| Crystal | Theory | Remark | Result |
|---|---|---|---|
| non-crystalline gallium-antimony-tellurium (18 at.% Ga, 33 at.% Sb and 49 at.% Te) | ML-r2SCAN+D3 | a learned potential made the glass | predicted electronic gap not counting tail states 1.07 eV |
| non-crystalline Sr25Si11.9Ta4.1O59 | ML-DFT-HSE06 | a learned potential made the glass | predicted band gap including tail states 4.99 eV |